Y4AuGaO [Cmcm] by ML-DFT (r2SCAN) => heat of formation -1.38 eV/atom
sodium palladium phosphide Na<sub>2</sub>Pd<sub>5</sub>P<sub>3</sub> [C2/c] by ML-DFT (r2SCAN) => heat of formation -0.57 eV/atom
MoRuP<sub>3</sub>O<sub>11</sub> [R-3c] by ML-DFT (r2SCAN) => heat of formation -2.06 eV/atom
yttrium aluminum bismuth telluride Y<sub>5</sub>Al<sub>2</sub>Bi<sub>3</sub>Te<sub>15</sub> [C222<sub>1</sub>] by ML-DFT (r2SCAN) => heat of formation -0.99 eV/atom
Rh<sub>6</sub>SrGeTe<sub>3</sub> [P-3m1] by ML-DFT (r2SCAN) => heat of formation -0.50 eV/atom
copper chromium titanium oxide CuCrTiO<sub>6</sub> [C2] by ML-DFT (r2SCAN) => heat of formation -1.97 eV/atom
zirconium titanium nickel arsenide Zr<sub>4</sub>TiNi<sub>7</sub>As<sub>7</sub> [P6<sub>3</sub>/mmc] by ML-DFT (r2SCAN) => heat of formation -0.83 eV/atom
lead aluminum titanium oxide PbAl<sub>14</sub>TiO<sub>16</sub> [P4/mmm] by ML-r2SCAN+U => heat of formation -2.79 eV/atom